Estimated by a model fitted to DFT

compound & functional & remark & work of separation [J/m²] \\
\hline
Fm-3m NbN(100) on P4/mmm PdHg(101) & ML-r2SCAN+rVV10 & - & 1.7 \\
cubic YMg(100) grown on rhombohedral Bi₂GeTe₄(0001) & ML-r2SCAN+rVV10 & this method failed a lab check: work of separation & 2.4 \\
orthorhombic SiS₂(010) grown on tetragonal ZrO₂(001) & ML-r2SCAN+rVV10 & - & 0.2 \\
orthorhombic BaCl₂(100) grown on cubic SnTe(100) & ML-r2SCAN+rVV10 & - & 0.4 \\
L12 ThRh₃(111) grown on rhombohedral MgTiO₃(0001) & ML-r2SCAN+rVV10 & this method failed a lab check: work of separation & 1.6 \\
L12 Ni₃Si(100) grown on TiSi₂(001) [Cmcm] & ML-r2SCAN+rVV10 & - & 4.7 \\
bcc W(100) grown on hexagonal ZnO(101̄0) & ML-r2SCAN+rVV10 & this method failed a lab check: work of separation & 2.7 \\
Pm-3m Sr3SnO(110) on Ia-3 Y2O3(110) & ML-r2SCAN+rVV10 & this method failed a lab check: work of separation & 1.1 \\
tetragonal ZrS(001) grown on monoclinic Pt₆Si₅(001) & ML-r2SCAN+rVV10 & - & 1.5 \\
hexagonal Be(0001) grown on cubic CoGa(110) & ML-r2SCAN+rVV10 & - & 3.5 \\
rutile IrO₂(101) grown on cubic TiRu(100) & ML-r2SCAN+rVV10 & - & 5.8 \\
hexagonal NdGa₂(101̄1) grown on trigonal TiTe₂(0001) & ML-r2SCAN+rVV10 & - & 1 \\
MoSi2-type TaNi₂(001) grown on fcc Pd(111) & ML-r2SCAN+rVV10 & - & 4.4 \\
hexagonal VB₂(101̄2) grown on cubic ScNiBi(110) & ML-r2SCAN+rVV10 & this method failed a lab check: work of separation & 3.2 \\
tetragonal Ti₅Te₄(100) grown on FeB-type ZrGe(001) & ML-r2SCAN+rVV10 & - & 0.9 \\
P-31m Ta2N(0001) on I4/mmm MoSi2(110) & ML-r2SCAN+rVV10 & - & 5.2 \\
tetragonal HfSiS(001) grown on monoclinic TaON(100) & ML-r2SCAN+rVV10 & this method failed a lab check: work of separation & 1.5 \\
P6/mmm HfB2(10-11) on P-3m1 Hf2N2S(0001) & ML-r2SCAN+rVV10 & this method failed a lab check: work of separation & 2 \\
hexagonal SrCuAs(0001) grown on cubic GaSb(111)A & ML-r2SCAN+rVV10 & - & 1.1 \\
tetragonal CoPt(100) grown on tetragonal MgH₂(110) & ML-r2SCAN+rVV10 & this method failed a lab check: work of separation & 2.5 \\
Fm-3m CoO(100) on Fm-3m NaBr(100) & ML-r2SCAN+rVV10 & - & 0.4 \\
AuCu3-type TmIn₃(100) grown on rhombohedral CdCN₂(011̄2) & ML-r2SCAN+rVV10 & this method failed a lab check: work of separation & 1.1 \\
orthorhombic CaAg(001) grown on A-type Nd₂O₃(011̄1) & ML-r2SCAN+rVV10 & this method failed a lab check: work of separation & 1.1 \\
L12 VIr₃(100) grown on cubic LaMg(100) & ML-r2SCAN+rVV10 & - & 4.3 \\
hexagonal WN(101̄0) grown on tetragonal Pb₂ZrTiO₆(110) [perovskite (100)] & ML-r2SCAN+rVV10 & this method failed a lab check: work of separation & 1.6 \\
cubic Ir(111) grown on L12 ThRh₃(110) & ML-r2SCAN+rVV10 & - & 4.4 \\
P63/mmc PtSb(10-10) on R-3m Y2C(0001) & ML-r2SCAN+rVV10 & - & 2.3 \\
tetragonal LuPO₄(110) grown on orthorhombic Ta₃N₅(110) & ML-r2SCAN+rVV10 & - & 0.9 \\
Pm-3m TbMg(110) on P63/mmc Be(0001) & ML-r2SCAN+rVV10 & - & 2.2 \\
P63/mmc MnAs(10-11) on P42/mnm IrO2(100) & ML-r2SCAN+rVV10 & - & 2.7 \\
hexagonal ZrNi₃(101̄0) grown on orthorhombic Bi₂GeO₅(110) & ML-r2SCAN+rVV10 & this method failed a lab check: work of separation & 2.9 \\
orthorhombic Hf₃AlN(001) grown on tetragonal TiSb₂(110) & ML-r2SCAN+rVV10 & - & 2.2 \\